Estimated by a model fitted to DFT

ML-HSE06 predicts that the P_Hf-V_Hf complex in monoclinic HfO2 has a binding energy of the pair in charge state +1 of 0.8 eV.

surrogate HSE06 predicts that an interstitial Li atom and a vacant C site on neighbouring sites in zinc-blende SiC has a neutral-state association energy of 1.36 eV.

ML-predicted HSE06 predicts that the 1NN complex of Sn occupying one Ga site with the Cl_i defect in wurtzite GaN has a binding energy associated with Sn_Ga(+1) + Cl_i(-1) → Sn_Ga–Cl_i(0) of 0.6 eV.

ML-HSE06 predicts that the Ge_Si-V_Si complex in Si-I has a neutral binding energy of 0.43 eV.

estimated HSE06 predicts that a N_i interstitial beside Mo substituting for Al in wurtzite AlN has a binding energy for all-neutral constituents of 2.98 eV.

surrogate HSE06 gives the C-on-Al substitution next to the Cu_i defect in alpha-Al2O3 (R-3c) a defect-pair binding energy for C_Al(+1) + Cu_i(+3) → C_Al–Cu_i(+4) of 0.3 eV.

estimated HSE06 predicts that interstitial F next to interstitial In in bixbyite In2O3 (Ia-3) has a neutral complex dissociation energy of 2.87 eV.

ML-estimated HSE06 gives one O atom in place of a host Si atom in the first coordination shell of the V_Si defect in SiGe, ordered as zinc blende (the real alloy is random) a pair binding energy for a Fermi level at mid-gap of 1.37 eV.

ML-estimated HSE06 predicts that a S-for-N substitution paired with a vanadium interstitial defect in β-trisilicon tetranitride (P6$_3$/m, No. 176) has a binding energy (positive if they attract) (S_N(0) + vanadium_i(0) → S_N–vanadium_i(0)) of 1.53 eV.

ML-predicted HSE06 gives a pair made of interstitial H and interstitial vanadium in MgO (magnesium oxide) (Fm-3m, no. 225) an E$_{b}$ (positive means attraction) for neutral pair from neutral constituents of 2.84 eV.

ML-predicted HSE06 predicts that Zr on Ga's site next to interstitial Li in β-Ga2O3 has an energy gain upon Zr_Ga(+1) + Li_i(+1) → Zr_Ga–Li_i(+2) of -0.39 eV.

ML-predicted HSE06 gives a complex of a Ba_Zn substitution and a Ga_O substitution in InGaZnO4 (P2/m) (an ordered alloy) a fixed-charge binding energy (q = +3) of 1 eV.